## Sr8V6O19 [C2/c]
ML-HSE06 hybrid DFT results
low-frequency dielectric constant: 31

## P6/mmm VB2(10-12) on P63/mmc MoTe2(0001)
ML-r2SCAN+rVV10 with HSE06 band edges results
remark: this method failed a lab check
n-type Schottky barrier: 0.3 eV

## amorphous Si76Ti24 oxide
ML-r2SCAN+rVV10 results
remark: a learned potential made the glass
density: 2.4 g/cc

## amorphous Sr47Si39Ti14 oxide
ML-HSE06 hybrid DFT results
remark: a learned potential made the glass
predicted E_g including tail states: 4.8 eV

## MgZr3Ti9Cd3C8 [P4/mmm]
ML-r2SCAN meta-GGA results
formation energy per atom: -0.8 eV per atom

## amorphous Hf98Si2 oxide
ML-r2SCAN+rVV10 results
remark: a learned potential made the glass
density: 9.4 g/cc

## triclinic Al5O6(AsO4) [P1, #1], (10-1) facet
ML-r2SCAN meta-GGA results
IP: 7.4 eV

## tetragonal uranium nitride bromide (UNBr) [P4/nmm, #129], neutral vacancy on the N sublattice (V_N), nitrogen-rich environment
ML-r2SCAN+rVV10 results
E_f: 3.6 eV

## Lu5Si3 in contact with Si (111), with segregated Ag
ML-r2SCAN with HSE06 band edges results
remark: this method failed a lab check
n-type Schottky barrier: 0.2 eV

## amorphous Ni74Co22Ta4
ML-r2SCAN meta-GGA results
remark: a learned potential made the glass
formation energy per atom: 0.1 eV per atom

## amorphous tellurium oxynitride (N/(N+O) = 0.49)
ML-r2SCAN+rVV10 results
remark: a learned potential made the glass
density: 5.1 g/cc

## hexagonal Na2LiBi [P63/mmc, #194]
ML-r2SCAN+rVV10 results
effective mass (holes): 0.7 m_e